{"compound": "Ta (110)/CaSnO₃ (001) interface", "method": "ML-r2SCAN+rVV10 with HSE06 band edges", "electron barrier [eV]": 0.2}
{"compound": "Ag (111)/Mg-terminated KMgF₃ (001) interface", "method": "ML-r2SCAN+rVV10 with HSE06 band edges", "electron barrier [eV]": 4.7}
{"compound": "Rh(111) on SrF2(110) (fluorite structure)", "method": "ML-r2SCAN+rVV10 with HSE06 band edges", "electron barrier [eV]": 4.4}
{"compound": "TiN (001)/SrMoO₄ (001) interface", "method": "ML-r2SCAN+rVV10 with HSE06 band edges", "electron barrier [eV]": 0.4}
{"compound": "Pt (001)/ZnO (10−10) interface", "method": "ML-r2SCAN+rVV10 with HSE06 band edges", "electron barrier [eV]": 0.7}
{"compound": "Mg(0001) on MgWO4(−111) (wolframite structure)", "method": "ML-r2SCAN+rVV10 with HSE06 band edges", "electron barrier [eV]": 0.4}
{"compound": "Nb (110)/Li₂CO₃ (001) interface", "method": "ML-r2SCAN+rVV10 with HSE06 band edges", "electron barrier [eV]": 2.7}
{"compound": "Rh (001)/MgF₂ (100) interface", "method": "ML-r2SCAN+rVV10 with HSE06 band edges", "electron barrier [eV]": 3.2}
{"compound": "Au (001)/BeO (10−10) interface", "method": "ML-r2SCAN+rVV10 with HSE06 band edges", "electron barrier [eV]": 5.8}
{"compound": "CoAl (110)/Nb₂O₅ (110) interface", "method": "ML-r2SCAN+rVV10 with HSE06 band edges", "electron barrier [eV]": 0.7}
{"compound": "Rh (001)/BaWO₄ (101) interface", "method": "ML-r2SCAN+rVV10 with HSE06 band edges", "electron barrier [eV]": 2.5}
{"compound": "Re (0001)/YTaO₄ (−111) interface", "method": "ML-r2SCAN+rVV10 with HSE06 band edges", "electron barrier [eV]": 1.8}
{"compound": "CuZn (110)/PbF₂ (111) interface", "method": "ML-r2SCAN+rVV10 with HSE06 band edges", "electron barrier [eV]": 2.3}
{"compound": "Sb (0001)/BiOCl (001) interface", "method": "ML-r2SCAN+rVV10 with HSE06 band edges", "electron barrier [eV]": 0.1}
{"compound": "Ta (110)/NaCl (001) interface", "method": "ML-r2SCAN+rVV10 with HSE06 band edges", "electron barrier [eV]": 2.1}
{"compound": "Pt₃Sn (111)/rutile-type TiO₂ (110) interface", "method": "ML-r2SCAN+rVV10 with HSE06 band edges", "electron barrier [eV]": 0.6}
{"compound": "Li (110)/CaZrO₃ (001) interface", "method": "ML-r2SCAN+rVV10 with HSE06 band edges", "electron barrier [eV]": 0.7}
{"compound": "Pt (111)/BaO (001) interface", "method": "ML-r2SCAN+rVV10 with HSE06 band edges", "electron barrier [eV]": 2.1}
{"compound": "Rh (111)/CaF₂ (111) interface", "method": "ML-r2SCAN+rVV10 with HSE06 band edges", "electron barrier [eV]": 4.2}
{"compound": "Cu(001) on YTaO4(−111) (M′-fergusonite structure)", "method": "ML-r2SCAN+rVV10 with HSE06 band edges", "electron barrier [eV]": 1.6}
{"compound": "Cu (001)/MgO (001) interface", "method": "ML-r2SCAN+rVV10 with HSE06 band edges", "electron barrier [eV]": 3.5}
{"compound": "K(110) on Al2O3(01−12) (corundum structure)", "method": "ML-r2SCAN+rVV10 with HSE06 band edges", "electron barrier [eV]": 2.7}
{"compound": "Ga(010) on SiC(10−10) (4H structure)", "method": "ML-r2SCAN+rVV10 with HSE06 band edges", "electron barrier [eV]": 1.6}
{"compound": "Mo (110)/bixbyite-type In₂O₃ (110) interface", "method": "ML-r2SCAN+rVV10 with HSE06 band edges", "electron barrier [eV]": -0.6}